| Formula | Functional | Remark | Static dielectric constant |
|---|---|---|---|
| Al19.4Hf17.2O63.4 glass | ML-r2SCAN | a learned potential made the glass | 13.7 |
| Zr16.5Y15.1Hf4.3O64.2 glass | ML-r2SCAN | a learned potential made the glass | 21.5 |